Surrogate-model predictions

| Compound | Method | Remark | Work of separation W_sep [J m⁻²] |
|---|---|---|---|
| orthorhombic SiS2(010)/trigonal CaMg2Bi2(0001) interface | ML-r2SCAN+rVV10 | - | 0.24 |
| tetragonal NbTe4(100)/antifluorite Na2O(110) interface | ML-r2SCAN+rVV10 | this method failed a lab check: work of separation | 0.55 |
| P21/c ZrO2(110) on I41/amd HfSiO4(110) | ML-r2SCAN+rVV10 | - | 1.31 |
| fluorite CaF2(110)/fluorite-type HgF2(110) interface | ML-r2SCAN+rVV10 | - | 1.39 |
| hexagonal LaGa2(0001)/trigonal Sb2Te(0001) interface | ML-r2SCAN+rVV10 | - | 2 |
| Ga(010)/CaZrO3(001) (orthorhombic perovskite structure) | ML-r2SCAN+rVV10 | this method failed a lab check: a work of adhesion's change between two substrates | 1 |
| I4/mmm La2BiO2(101) on Cmcm FeAl6(001) | ML-r2SCAN+rVV10 | - | 1.55 |
| ε-Cu15Si4(110)/tetragonal Pt3Ge(112) interface | ML-r2SCAN+rVV10 | - | 3.29 |
| fcc Au(110)/monoclinic Pt6Si5(001) interface | ML-r2SCAN+rVV10 | - | 2.48 |
| hexagonal MoC(10-10)/hexagonal Ru(0001) interface | ML-r2SCAN+rVV10 | - | 5.62 |
| Fm-3m Pd(111) on C2/m Nb6C5(11-1) | ML-r2SCAN+rVV10 | - | 4.08 |
| WC-type MoP(0001)/cubic SrTl(100) interface | ML-r2SCAN+rVV10 | - | 2.81 |
| hexagonal Sc2O2S(0001)/orthorhombic YAlO3(110) interface | ML-r2SCAN+rVV10 | - | 1.07 |
| L12 ThRh3(111)/orthorhombic CaSO4(010) interface | ML-r2SCAN+rVV10 | this method failed a lab check: work of separation | 0.68 |
| rhombohedral InF3(0001)/zinc-blende AlSb(111)A interface | ML-r2SCAN+rVV10 | - | 1.01 |
| orthorhombic BaBr2(100)/orthorhombic PbBr2(100) interface | ML-r2SCAN+rVV10 | - | 0.77 |
| orthorhombic RbO(011)/cubic BeSe(110) interface | ML-r2SCAN+rVV10 | - | 0.31 |
| orthorhombic Cu2GeTe3(121)/monoclinic MoO2(100) interface | ML-r2SCAN+rVV10 | - | 0.97 |
| monoclinic NbAs2(20-1)/TiSi2(001) (Cmcm) interface | ML-r2SCAN+rVV10 | - | 2.53 |
| cubic TiW(111) [bcc (111)]/tetragonal W2B(001) interface | ML-r2SCAN+rVV10 | - | 5.66 |
| Fd-3m ZrMo2(100) on P63/mmc Tc(10-11) | ML-r2SCAN+rVV10 | - | 5.32 |
| tetragonal TiAl3(101)/trigonal Ti2O(10-10) interface | ML-r2SCAN+rVV10 | - | 3.86 |
| hexagonal Co(10-10)/tetragonal Si3Ge(110) [diamond structure (100)] interface | ML-r2SCAN+rVV10 | this method failed a lab check: work of separation | 3.19 |
| cubic FeCo(110)/rock-salt KI(110) interface | ML-r2SCAN+rVV10 | this method failed a lab check: work of separation | 0.57 |